Surrogate-model predictions for real and hypothetical materials (not calculations)

We ran ML-DFT (r2SCAN) on Hf3Zn (space group Fm-3m) and found that its permittivity at 633 nm (ε1) is -3.2.
When WIr5 (space group Cmmm) is calculated with ML-DFT (r2SCAN), the highest phonon frequency is 214 cm-1.